A fitted model's guesses for real and hypothetical materials

- hexagonal Ir3Sc5 (#193): ML-r²SCAN Poisson's ratio σ 0.358
- hexagonal TaZrGeC (#186): ML-r²SCAN Im ε_inter at ħω = 0.75 eV 31.0
- triclinic PtIr4In6ZnMg4 (#1): ML-r²SCAN Im ε_inter at ħω = 1 eV 33.3
- cubic Mn2Ho2C3 (#225): ML-r²SCAN (remark: 4f moments left out) Curie–Weiss temperature -122 K
- rhombohedral Sr3AlB3O9 (#148): ML-r²SCAN v_l 6.70 km/s
- tetragonal Pt2Ba5Ge (#140): ML-r²SCAN unscreened free-electron (Drude) plasma energy 1.70 eV
- La3GaO6 (Cmc21), (110) surface: ML-r²SCAN predicted electronic band gap of the surface 3.79 eV
- InGa3N4(010) [Cm] [wurtzite (11-20)] on GaP(100) [F-43m]: ML-r2SCAN+rVV10 with HSE06 band edges barrier height for electrons going from GaP to InGa3N4 -0.63 eV
- monoclinic IrMg3La (#11): ML-r²SCAN universal elastic anisotropy (A_U) 2.71
- orthorhombic Cd2ZrTbGe2 (#65): ML-r2SCAN+rVV10 atomization energy per atom 4.05 eV per atom
- amorphous 49.2Al2O3–17.5B2O3–33.3SiO2 (mol%): ML-r2SCAN+rVV10 (remark: a learned potential made the glass) average bond distance 1.701 Å
- rhombohedral Hf3YO3N3 (#148): ML-r²SCAN elastic constant C11 350 GPa